Neural-network predictions

crystal & symmetry & method & estimated derivative of the smallest direct gap with respect to ln V [eV] \\
\hline
tetragonal K$_{2}$CeCoO$_{4}$ & I$\bar{4}$ & ML-r2SCAN+U & 0.36 \\
Ca3Al3As5 & R-3c & ML-r2SCAN+rVV10 & 1.39 \\